- Pr<sub>2</sub>Y<sub>4</sub>Te<sub>6</sub>O<sub>15</sub> [C2/c], erbium on the yttrium site (Er<sub>Y</sub>): an ML model of the study of a defect (r²SCAN, against HSE06's band edges) (remark: further charges may be stable) defect's formation energy in mid-gap, under the growth that favours it 0.04 eV